Machine-learning estimates, not calculations

With ML-DFT (r2SCAN), we obtain for interstitial Mg (Mg_{i}) diffusion in zinc-blende ZnTe (q=+2) a migration barrier of 0.65 eV.

Calculations on interstitial N (N_{i}) diffusion in 3C-silicon carbide (q=+2) with estimated DFT (r2SCAN) yield a migration barrier of 2.34 eV.

With surrogate DFT (r2SCAN), we obtain for Ni migration by the vacancy mechanism in ZrO2 in P21/c (monoclinic, on Zr's site, paired with a vacancy of Zr, charge -2) a migration barrier of 3.01 eV.

With ML-predicted hybrid DFT (HSE06), we obtain for interstitial Zr (Zr_{i}) diffusion in anatase titania (q=+2) a migration barrier of 1.49 eV.

With ML-predicted DFT (r2SCAN), we obtain for interstitial W (W_{i}) diffusion in zinc-blende ZnSe (q=0) a migration barrier of 1.11 eV.